Approximate values from a learned model (not simulated directly).

rhombohedral BiAsTe₃ [R3] by ML-r2SCAN+rVV10 -> estimated band-gap energy 0.82 eV